# Neural-network predictions for known or invented materials

## Co65Si18B17 metallic glass
ML-DFT-r2SCAN results
remark: a learned potential made the glass; the modulus is about 15% above a fully relaxed glass's
Young's modulus: 190 GPa

## Nb65Ge15Sb11P9 metallic glass
ML-r2SCAN+rVV10 results
remark: a learned potential made the glass
Young's modulus: 143 GPa

## a-Te84Sb6Sn5Nb5
ML-r2SCAN+rVV10 results
remark: a learned potential made the glass
Young's modulus: 21.2 GPa

## a-Ga2O3-In2O3-SnO2 (33.3 mol% Ga2O3 and 21.7 mol% In2O3, balance SnO2)
ML-r2SCAN+rVV10 results
remark: a learned potential made the glass
Young's modulus: 120 GPa